Estimates from a network trained on simulations (not simulated directly)

CuHfO3 (Pc), Pd atom occupying an O lattice site; ML-r²SCAN with HSE06 band edges (remark: further charges may be stable); transition level ε(0/-) measured down from the CBM: 1.1 eV
BaCuOF (Cmme), K atom occupying a Ba lattice site; ML-HSE06 (remark: further charges may be stable); transition level ε(0/-) measured down from the CBM: 2.6 eV
low-temperature Ru2Ge3, Hf atom occupying a Ge lattice site; ML-r²SCAN with HSE06 band edges (remark: further charges may be stable); transition level ε(0/-) measured down from the CBM: 0.1 eV
wurtzite-derived Mg2PN3, C atom occupying a N lattice site; ML-r²SCAN with HSE06 band edges (remark: further charges may be stable); transition level ε(0/-) measured down from the CBM: 3.5 eV
indium monoantimonide (InSb) (P63mc), Mg atom occupying an In lattice site; ML-r²SCAN+rVV10 with HSE06 band edges (remark: further charges may be stable); transition level ε(0/-) measured down from the CBM: 0.3 eV
Y3AlSe6 (Cmc21), Y self-interstitial; ML-HSE06 (remark: further charges may be stable); transition level ε(0/-) measured down from the CBM: 0.0 eV
BeGeSb2 (I-42d), interstitial Sb; ML-r²SCAN with HSE06 band edges (remark: further charges may be stable); transition level ε(0/-) measured down from the CBM: 0.2 eV
MgF2 (P42/mnm), O on F's site; ML-r²SCAN with HSE06 band edges (remark: further charges may be stable); transition level ε(0/-) measured down from the CBM: 4.3 eV